According to ML-r2SCAN+rVV10, a neutral Sr-site vacancy (V_Sr) in hexagonal SrGaSb2 (strontium gallium antimonide) [#191] (Sr-rich) has a unrelaxed formation energy of 3.76 eV.